Neither calculated nor measured, every value below is a machine-learned model's estimate of what the named method would find. Some random noise has been added.

System: a pair made of bismuth incorporated on the sulfur sublattice and silicon incorporated on the sulfur sublattice in molybdenite (MoS2) (#194); functional: surrogate HSE06; E_bind (neutral pair from neutral constituents, energy released on pairing): 0.1 eV.
For reference, the surrogate HSE06 association energy (neutral pair from neutral constituents, positive if bound) for the Fe_{Ga}–N_{i} complex in monoclinic gallia is 1.9 eV.
For the O-S pair (O_i–S_i) in cuprite copper(I) oxide, the association energy for neutral pair from neutral constituents (energy released on pairing) at the surrogate HSE06 level of theory is about 0.9 eV.
With exchange and correlation described by surrogate HSE06, the binding energy (energy released on pairing) for neutral pair from neutral constituents for the Li<sub>Sn</sub>–Ti<sub>i</sub> complex in rutile SnO<sub>2</sub> (P4<sub>2</sub>/mnm, tetragonal) is 9.39 eV.
According to surrogate HSE06, the pairing energy for neutral pair from neutral constituents (positive means attraction) for the Bi_O–Pd_i complex in monoclinic gallia equals about 2.07 eV.
The E_b (positive means attraction) for neutral pair from neutral constituents for the N–Cl complex (N_i–Cl_i) in cuprite Cu2O, according to surrogate HSE06, is 2.1 eV.
What does surrogate HSE06 give for the pairing energy (positive means attraction) for neutral pair from neutral constituents of La on Zr's site next to interstitial Pd in monoclinic ZrO2 (P21/c)? 4.7 eV.
